| Formula | Theory | Valence offset (film less substrate) [eV] |
|---|---|---|
| Na₂O(110)/BaTiF₆(011̄2) heterointerface | ML-r2SCAN+rVV10 with HSE06 band edges | 4.64 |
| Mg₃Sb₂(0001)/PbZrO₃(001) heterointerface | ML-r2SCAN+rVV10 with HSE06 band edges | 3.29 |
| In₂Si₂O₇(010)/MgF₂(100) heterointerface | ML-r2SCAN+rVV10 with HSE06 band edges | 2.94 |
| AlP(100)/CaHCl(001) heterointerface | ML-r2SCAN+rVV10 with HSE06 band edges | 1.98 |
| Ia-3 AgSbF6(110) on R-3m Sr2NI(11-20) | ML-r2SCAN+rVV10 with HSE06 band edges | -2.54 |
| P4/nmm CaHCl(001) on Fd-3m Ge(111) | ML-r2SCAN+rVV10 with HSE06 band edges | -2.67 |
| P31c Ge3N4(10-10) on P213 RuGe(110) | ML-r2SCAN+rVV10 with HSE06 band edges | -1.57 |
| BaF₂(110)/InP(111)B heterointerface, coincidence cell 2 | ML-r2SCAN+rVV10 with HSE06 band edges | -4.72 |
| Li₃NbO₄(110)/ScNiBi(110) heterointerface | ML-r2SCAN+rVV10 with HSE06 band edges | -4.81 |
| XeF₃(101̄)/ZrSiO₄(100) heterointerface | ML-r2SCAN+rVV10 with HSE06 band edges | -0.37 |
| SrGeO₃(101̄)/YF₃(101) heterointerface | ML-r2SCAN+rVV10 with HSE06 band edges | 2.74 |
| AlN(0001)B/TlInTe₂(100) heterointerface | ML-r2SCAN+rVV10 with HSE06 band edges | -2.21 |